Estimated by a model fitted to DFT

According to ML-r2SCAN+rVV10, the cubic V3Si (100)/cubic LuMg (100) interface has a work per unit area to separate the interface into two free surfaces of 3.11 J/m².